Learned estimates of DFT results for possibly hypothetical materials:

According to ML-r²SCAN, rhombohedral Nd2Ag5Al4Mg (R3, #146) has a worst-axis ρ0λ of 21 ×10⁻¹⁶ Ω m². According to ML-r2SCAN+rVV10, CuGaTiSe3 (P21/m) has a worst-axis ρ0λ of 807 ×10⁻¹⁶ Ω m². At the ML-r²SCAN level, AuIr2 (I4/mmm) shows a worst-axis ρ0λ of 9 ×10⁻¹⁶ Ω m². According to ML-r²SCAN, monoclinic Ti2Cu7Sn2Pt2 (C2, #5) has a worst-axis ρ0λ of 38 ×10⁻¹⁶ Ω m². According to ML-r²SCAN, orthorhombic TaTi4Sb5 (Immm, #71) has a worst-axis ρ0λ of 37 ×10⁻¹⁶ Ω m². According to ML-r²SCAN, orthorhombic CaAgGa2 (Pnma, #62) has a worst-axis ρ0λ of 30 ×10⁻¹⁶ Ω m². According to ML-r²SCAN, rhombohedral Sr3Zr3Nb3Ir2Rh4 (R3m, #160) has a worst-axis ρ0λ of 43 ×10⁻¹⁶ Ω m². At the ML-r²SCAN level, BaAu4Al4 (P42/nmc) shows a worst-axis ρ0λ of 24 ×10⁻¹⁶ Ω m². At the ML-r²SCAN level, tetragonal Sc2TiIr5B2 (P4/mbm, #127) shows a worst-axis ρ0λ of 174 ×10⁻¹⁶ Ω m². At the ML-r²SCAN level, monoclinic Ba2Mn8Al4CrMo2 (Cm, #8) shows a worst-axis ρ0λ of 109 ×10⁻¹⁶ Ω m². At the ML-r2SCAN+rVV10 level, orthorhombic Hf4Pd13Se6S3 (Cmmm, #65) shows a worst-axis ρ0λ of 117 ×10⁻¹⁶ Ω m². According to ML-r²SCAN, hexagonal HfTiGe (P-62m, #189) has a worst-axis ρ0λ of 53 ×10⁻¹⁶ Ω m². According to ML-r²SCAN, hexagonal LaFePd9 (P6_3/mmc, #194) has a worst-axis ρ0λ of 23 ×10⁻¹⁶ Ω m². According to ML-r²SCAN, trigonal Hf4Sn2CoN (P-3m1, #164) has a worst-axis ρ0λ of 40 ×10⁻¹⁶ Ω m². At the ML-r2SCAN+rVV10 level, rhombohedral CrCu2SiHgTe6 (R-3m, #166) shows a worst-axis ρ0λ of 74 ×10⁻¹⁶ Ω m². According to ML-r²SCAN, tetragonal ZrPt2Zn (I4/mmm, #139) has a worst-axis ρ0λ of 69 ×10⁻¹⁶ Ω m².